| Crystal | Space group | Case | Method | Remark | Result |
|---|---|---|---|---|---|
| W | - | dilute solid solution of germanium | ML-r2SCAN | - | heat of solution from its element 1.20 eV |
| bilayer As2TeO6 | - | - | ML-r2SCAN+rVV10 | this method failed a lab check | work of separation 0.422 J/m² |
| InGaAs (12.5% In)/ZnS₀.₃₇₅Se₀.₃₁₂₅Te₀.₃₁₂₅ heterostructure, strained to GaAs (110) | - | - | ML-HSE06+SOC | this method failed a lab check | electron barrier from the first layer into the second 0.28 eV |
| GaInZnSeS₃ | P1 | - | ML-r2SCAN | - | hole mass 0.92 m_e |
| non-crystalline Al₀.₉₄Sc₀.₀₆O₁.₀₄N₀.₃₁ | - | - | ML-r2SCAN | a learned potential made the glass | estimated gap with tail states 3.20 eV |
| AuIrCoBa₂ | P2/m | - | ML-r2SCAN | - | bulk modulus 44.1 GPa |
| TiIn₂Ag₂Te₄ | P4₂/mcm | (102) slab, from the bulk band edges | ML-HSE06 | - | ionization energy 4.81 eV |
| Cs2UO2Cl4 | C2/m | (100) surface | ML-r2SCAN | - | ionization energy 6.48 eV |
| ReCu₂Cl₆ | P321 | - | ML-r2SCAN+rVV10 | - | hole mass 7.2 m_e |
| HgSnCu₂Te₂S₂ | I-42m | neutral Cu vacancy (V(Cu)), Cu-rich | ML-r2SCAN+rVV10 | - | formation energy 0.32 eV |
| Sc₈Al₇Zn₇Si₂₁Ir₃ | Pnc2 | - | ML-r2SCAN | - | estimated band gap 0.00 eV |
| MnGeO3 | R-3 | - | ML-r2SCAN+U | - | shear modulus 70 GPa |
| PtSe₂(0001)/Sr₂GeSe₄(010) stack, lattice match 2 | - | - | ML-r2SCAN+rVV10 with HSE06 band edges | this method failed a lab check | electron barrier 2.14 eV |
| non-crystalline Zr₇₂H₂₈ (at.%, 2.624 g/cc) | - | - | ML-r2SCAN+rVV10 | a learned potential made the glass | Young's modulus 109 GPa |
| CdCu₂CSe₄ | Pmn2₁ | - | ML-r2SCAN | - | electron effective mass 0.157 electron masses |
| CrNiO₄ | Cmcm | (112) slab | ML-r2SCAN | - | ionization energy 7.35 eV |
| Rh on BeTe(001) | - | - | ML-r2SCAN | - | interface energy 0.48 J/m² |
| Rh₆RuNi | P4/mmm | neutral Rh vacancy (V(Rh)), Rh-rich | ML-r2SCAN | - | formation energy 1.89 eV |
| non-crystalline Hf₀.₆₃Ga₀.₃₇O₀.₈₁N₀.₆₇ | - | - | ML-r2SCAN+rVV10 | a learned potential made the glass | density 8.50 g/cm³ |
| largely disordered CrMg on amorphous Al2O3 | - | - | ML-r2SCAN | a learned potential made the glass; this method failed a lab check | effective work function 3.34 eV |
| Cu₃KTe₃ | R-3 | K–Te antisite pair, charge: 0 | ML-r2SCAN+rVV10 | - | energy to exchange two nearby atoms 2.21 eV |
| β-Al0.75Ga1.25O3/β-In0.25Ga1.75O3 on β-Al0.75In0.25GaO3(010) | - | - | an ML model of a dielectric-dependent hybrid+SOC | this method failed a lab check | hole barrier from the first layer into the second 0.05 eV |
| Pt | - | dilute solid solution of hafnium | ML-r2SCAN | - | heat of solution from its element -4.50 eV |
| PFO2 | Cm | - | ML-r2SCAN | - | electron effective mass 0.64 electron masses |